These calculated values have been blurred a little, so none is exact

formula; symmetry; system; theory; remark; result
monoclinic zirconium(IV) oxide; -; vacancy-assisted diffusion of substitutional S on O sites, neutral; approximate r2SCAN meta-GGA; In HSE06, in the smaller cell, the end of a hop relaxed to below the form that HSE06's barrier counts from, so that barrier may be too low by about 0.1 eV; migration barrier (along [0 1 0]) 2.84 eV
sapphire (aluminum(III) oxide); -; N-N pair (N_{O}–N_{O}); approximate HSE06 hybrid DFT; -; transition level above valence band (0/-1) 3.73 eV
ordered Hf0.5Zr0.5O2; Pc; Ti-La pair (Ti_{Hf}–La_{Zr}), ordered arrangement of the alloy atoms; approximate HSE06 hybrid DFT; -; binding energy (positive if they attract) (La_Zr(-1) + Ti_Hf(-2) → La_Zr–Ti_Hf(-3)) 0 eV
gallium mononitride (GaN); -; In-Be pair (In_{Ga}–Be_{Ga}); approximate HSE06 hybrid DFT; -; binding energy (positive if they attract) (between neutral defects) 0.26 eV